Se$_4$TaNb$_3$C$_8$ in P4/mmm
functional: ML-r2SCAN
plasma energy ħω_p: 4.21 eV

GeW$_2$O$_6$ in I4/mmm
functional: ML-r2SCAN
plasma energy ħω_p: 3.28 eV

Ti$_9$Zn$_2$In$_3$GaPd$_3$ in Cm
functional: ML-r2SCAN
plasma energy ħω_p: 1.89 eV

YPd$_3$In$_2$ in P-3m1
functional: ML-r2SCAN
plasma energy ħω_p: 5.16 eV

Fe$_5$Si in P4/m
functional: ML-r2SCAN
plasma energy ħω_p: 5.10 eV

Ba$_3$HfMnFe$_7$ in R-3m
functional: ML-r2SCAN
plasma energy ħω_p: 1.95 eV

MnFe3Al in P21/c
functional: ML-r2SCAN
plasma energy ħω_p: 3.88 eV

LaPdSiH in P4/nmm
functional: ML-r2SCAN
plasma energy ħω_p: 3.67 eV

Sr$_2$ZrRh$_4$Bi$_3$ in P-4m2
functional: ML-r2SCAN
plasma energy ħω_p: 2.56 eV

La$_4$Co$_3$Sn$_4$Sb$_4$Ir$_3$ in P2$_1$/c
functional: ML-r2SCAN
plasma energy ħω_p: 2.07 eV

Ca$_2$Ag$_4$GaAl$_3$ in P-4m2
functional: ML-r2SCAN
plasma energy ħω_p: 5.84 eV

Mn$_2$Ga$_3$Pd$_{12}$Ru in Pbcn
functional: ML-r2SCAN
plasma energy ħω_p: 3.21 eV